# Approximate values from a learned model for materials that may not exist (not calculations)

When the junction between GaAs and ZnxCd1−xS (x = 0.75) (substrate: GaAs(001)) is calculated with ML-HSE06 with spin–orbit coupling (remark: this method failed a lab check), the conduction band discontinuity ΔE_c (positive if higher in the second layer) is -0.03 eV.
We ran ML-HSE06 with spin–orbit coupling on the junction between InP and In0.125Al0.625Ga0.25As (substrate: GaAs(001)) (remark: this method failed a lab check) and found that its conduction band discontinuity ΔE_c (positive if higher in the second layer) is 0.48 eV.
We ran ML-HSE06 with spin–orbit coupling on the junction between Hg0.25Zn0.75Se0.9375Te0.0625 and ZnxCd1−xSe (x = 0.5) (substrate: GaAs(001)) (remark: this method failed a lab check) and found that its conduction band discontinuity ΔE_c (positive if higher in the second layer) is 0.11 eV.
When the junction between ZnxCd1−xSe (x = 0.6875) and ZnxMg1−xSe (x = 0.0625) (substrate: GaAs(001)) is calculated with ML-HSE06 with spin–orbit coupling (remark: this method failed a lab check), the conduction band discontinuity ΔE_c (positive if higher in the second layer) is 0.67 eV.
When the junction between In0.1875Al0.625Ga0.1875As0.5P0.5 and In0.1875Al0.8125As0.875Sb0.125 (substrate: GaAs(001)) is calculated with ML-HSE06 with spin–orbit coupling (remark: this method failed a lab check), the conduction band discontinuity ΔE_c (positive if higher in the second layer) is -0.03 eV.
When the junction between GaAs and Si1−xGex (x = 0.53125) (substrate: GaAs(001)) is calculated with ML-HSE06 with spin–orbit coupling (remark: this method failed a lab check), the conduction band discontinuity ΔE_c (positive if higher in the second layer) is -0.19 eV.
When the junction between CdS1−xTex (x = 0.375) and InxAl1−xAs (x = 0.5625) (substrate: InP(001)) is calculated with ML-HSE06 with spin–orbit coupling (remark: this method failed a lab check), the conduction band discontinuity ΔE_c (positive if higher in the second layer) is 0.33 eV.
We ran ML-HSE06 with spin–orbit coupling on the junction between GaAs1−xPx (x = 0.6875) and GaAs1−xPx (x = 0.4375) (substrate: GaAs(001)) (remark: this method failed a lab check) and found that its conduction band discontinuity ΔE_c (positive if higher in the second layer) is 0.08 eV.
When Al0.375Ga0.625Sb/Al0.0625Ga0.9375Sb on GaAs(001) is calculated with ML-HSE06 with spin–orbit coupling (remark: this method failed a lab check), the conduction band discontinuity ΔE_c (positive if higher in the second layer) is 0.08 eV.
When the junction between InxGa1−xAs (x = 0.375) and AlxGa1−xAs (x = 0.625) (substrate: GaAs(001)) is calculated with ML-HSE06 with spin–orbit coupling (remark: this method failed a lab check), the conduction band discontinuity ΔE_c (positive if higher in the second layer) is 0.65 eV.
We ran ML-HSE06 with spin–orbit coupling on the junction between InxAl1−xAs (x = 0.8125) and In0.625Ga0.375As0.625Sb0.375 (substrate: In0.8125Al0.1875As(001)) (remark: this method failed a lab check) and found that its conduction band discontinuity ΔE_c (positive if higher in the second layer) is 0.00 eV.
When the junction between In0.8125Al0.1875As0.1875Sb0.8125 and InxAl1−xSb (x = 0.8125) (substrate: GaSb(001)) is calculated with ML-HSE06 with spin–orbit coupling (remark: this method failed a lab check), the conduction band discontinuity ΔE_c (positive if higher in the second layer) is 0.25 eV.
We ran ML-HSE06 with spin–orbit coupling on the junction between InxAl1−xAs (x = 0.5) and ZnTe (substrate: MgSe0.1875Te0.8125(110)) (remark: this method failed a lab check) and found that its conduction band discontinuity ΔE_c (positive if higher in the second layer) is 1.11 eV.
We ran ML-HSE06 with spin–orbit coupling on the junction between In0.3125Al0.6875As0.5P0.5 and Zn0.8125Mg0.1875S0.125Se0.875 (substrate: InP(001)) (remark: this method failed a lab check) and found that its conduction band discontinuity ΔE_c (positive if higher in the second layer) is -0.08 eV.
We ran ML-HSE06 with spin–orbit coupling on In0.1875Ga0.8125As0.6875Sb0.3125/Hg0.5Zn0.1875Cd0.3125Se on In0.325Ga0.675As(110) (remark: this method failed a lab check) and found that its conduction band discontinuity ΔE_c (positive if higher in the second layer) is -0.71 eV.
When the junction between InxAl1−xSb (x = 0.1875) and InP1−xSbx (x = 0.375) (substrate: InAs0.5P0.5(001)) is calculated with ML-HSE06 with spin–orbit coupling (remark: this method failed a lab check), the conduction band discontinuity ΔE_c (positive if higher in the second layer) is -0.76 eV.
When Hg0.4375Mg0.5625S/Al0.5Ga0.5As on GaAs(001) is calculated with ML-HSE06 with spin–orbit coupling (remark: this method failed a lab check), the conduction band discontinuity ΔE_c (positive if higher in the second layer) is 1.02 eV.
When In0.5Ga0.5P/AlP on In0.0625Al0.9375P(001) is calculated with ML-HSE06 with spin–orbit coupling (remark: this method failed a lab check), the conduction band discontinuity ΔE_c (positive if higher in the second layer) is -0.48 eV.
We ran ML-HSE06 with spin–orbit coupling on the junction between In0.375Al0.625As0.625P0.375 and Ge1−xSnx (x = 0.125) (substrate: Ge(110)) (remark: this method failed a lab check) and found that its conduction band discontinuity ΔE_c (positive if higher in the second layer) is -0.28 eV.
We ran ML-HSE06 with spin–orbit coupling on the junction between AlxGa1−xAs (x = 0.875) and AlAs1−xSbx (x = 0.3125) (substrate: GaSb(001)) (remark: this method failed a lab check) and found that its conduction band discontinuity ΔE_c (positive if higher in the second layer) is 0.15 eV.
When InAs0.875P0.125/Zn0.5625Mg0.4375Se0.125Te0.875 on InP(110) is calculated with ML-HSE06 with spin–orbit coupling (remark: this method failed a lab check), the conduction band discontinuity ΔE_c (positive if higher in the second layer) is 1.25 eV.
When Hg0.125Mg0.875S0.9375Se0.0625/GaP on AlAs(110) is calculated with ML-HSE06 with spin–orbit coupling (remark: this method failed a lab check), the conduction band discontinuity ΔE_c (positive if higher in the second layer) is 0.05 eV.
We ran ML-HSE06 with spin–orbit coupling on Si0.96875Ge0.03125/Ge0.9375Sn0.0625 on InP(110) (remark: this method failed a lab check) and found that its conduction band discontinuity ΔE_c (positive if higher in the second layer) is 0.11 eV.
We ran ML-HSE06 with spin–orbit coupling on the junction between In0.25Ga0.75As0.125Sb0.875 and In0.1875Al0.8125P0.0625Sb0.9375 (substrate: GaSb(110)) (remark: this method failed a lab check) and found that its conduction band discontinuity ΔE_c (positive if higher in the second layer) is 0.62 eV.